ML estimates for real and hypothetical materials

[ML-r2SCAN] Ca9Ga4 in I4/m: formation energy = -0.33 eV/atom
[ML-r2SCAN] LiNbSiO5 in P21/c, (11-1) surface, from the bulk band edges: ionization energy = 8.15 eV
[ML-r2SCAN] CoNi5 in C2/m: shear modulus = 105 GPa
[ML-r²SCAN with HSE06 band edges] orthorhombic lutetium tungstate, O-site Cl (Cl_{O}) (remark: further charges may be stable): transition level above valence band (+1/0) = 4.08 eV
[ML-r2SCAN] barium scandium tantalum sulfide (Ba2ScTaS6) in R-3m: hole mass = 0.80 m_e
[ML-r²SCAN+U] lutetium gallium tungsten oxide (LuGaW2O8) in P-3m1: hole mass = 3.4 m_e
[ML-r²SCAN with hybrid band edges] 4H-SiC with an a-ErNbO4 overlayer (remark: a learned potential made the glass; this method failed a lab check; 4f levels left out): electron barrier = -0.24 eV
[ML-r2SCAN] Mg5Sc5Ti2Pt12 in Imm2: plasma frequency = 3.85 eV
[ML-r2SCAN] vanadium gold carbide (V4Au2C3) in C2/m, (001) surface: surface energy = 0.92 J/m2
[ML-r2SCAN] amorphous SiO2/HfO2 with a mixed-oxide dipole layer (50% Dy, 50% Tl, 3.6×10¹⁴ cations/cm²) (remark: a learned potential made the glass; this method failed a lab check; the HfO2 is largely crystalline): threshold shift = -0.795 V
[ML-PBEsol] Nb-Pd compound Nb3Pd in Pm-3n, (321) surface: surface energy = 2.64 J/m2
[ML-r²SCAN and PBEsol+U] In4FeSb3W4S12 in P2_1/c: static dielectric constant = 25.4